Source of all values: a machine-learned model estimating the named method's output, not calculations or measurements. Some random noise has been added.

Turning to La(111) on rock salt-structured HfC(001) with Ti at 14.0 atoms per nm² where the two meet (remark: this method has passed no lab check, and failed one on pairs that react), the ML-r2SCAN+rVV10 interfacial work of separation amounts to 2.8 J/m2.
This section concerns one Cl atom in an interstitial position held at a vacancy whose nearest neighbours include four C in α-germanium, whose sequential binding energy (energy with which the preformed neutral cluster holds one further neutral interstitial) in ML-hybrid DFT (HSE06) is 4.1 eV.
We report the ML-DFT (r2SCAN) work of separation for N-terminated TaN(11-21) (ε-TaN type) coated with W(110), with Si at a coverage of 1/3 ML at the boundary (remark: not checked against measurements) as about 2.8 J/m2.
For a system consisting of interstitial F in the interfacial region of VIr (relaxed from COD 2310206)/SiGe(001) (remark: an idealized interface), the ML-DFT (r2SCAN) solute segregation energy (energy with the dopant at its preferred interface site less that with it in the semiconductor) is -0.9 eV.
The sequential binding energy (energy with which the preformed neutral cluster holds one further neutral interstitial) that ML-hybrid DFT (HSE06) assigns to the complex formed when interstitial Au joins the dopant-decorated vacancy Ge3V in silicon is 5.5 eV.
Density functional theory with ML-DFT (r2SCAN) puts the relaxed work of separation (impurity left on the energetically preferred surface) for rutile-structured IrO2(100) coated with Ag(001), with O at 10.6 atoms per nm² at the boundary (remark: not checked against measurements) at 2.1 J/m2.
With exchange and correlation described by ML-hybrid DFT (HSE06), the pair binding energy (positive means attraction) for neutral pair from neutral constituents for In on Cu's site next to interstitial N in Cu2O (Pn-3m) is 2.6 eV.
We report the ML-r2SCAN+rVV10 interfacial work of separation (both surfaces relaxed, impurity retained by the one that binds it more strongly) for zircon-structured ScPO4(100) coated with In(101), with an amount of F equivalent to 1.00 ML at the boundary (remark: this method failed a lab check: a work of adhesion's change between two substrates) as 0.9 J/m2.
With ML-DFT (r2SCAN), the solute segregation energy (energy with the dopant at its preferred interface site less that with it in the semiconductor) for an extra Ta atom between lattice sites at the Ir2Si (Co2Si type)/Si(111) interface (remark: an idealized interface) is -3.1 eV.
Estimated interfacial work of separation for the Co(0001)-on-fluorite-structured CaF2(111) interface carrying 3.9 atoms/nm² of Mn (remark: this method failed a lab check: a work of adhesion's change between two substrates) (ML-r2SCAN+rVV10): 0.66 J/m2.
For the segregation energy per dopant atom of one Fe atom in an interstitial position at the interface that Si(001) forms with Sc0.9Hf0.1O1.55 (remark: an idealized interface; a learned potential made the glass), ML-DFT (r2SCAN) yields 0.0 eV.
